Estimated by a model fitted to DFT

ML-r²SCAN+rVV10 predicts that P21/c Pd7Se2(10-1) on P63/mmc Mg(0001) has an ideal work of separation of 2.86 J m-2.

ML-r²SCAN+rVV10 predicts that P63/mmc V2AlC(0001) on F-43m BeSe(110) (remark: this method failed a lab check: work of separation) has an ideal work of separation of 2.16 J m-2.

ML-r²SCAN+rVV10 predicts that orthorhombic VB(010)/hexagonal YCuO2(11-20) (remark: this method failed a lab check: work of separation) has an ideal work of separation of 2.58 J m-2.

ML-r²SCAN+rVV10 predicts that Ni(001) on ZrO2(111) (baddeleyite structure) (remark: this method failed a lab check: a work of adhesion's change between two substrates) has an ideal work of separation of 1.57 J m-2.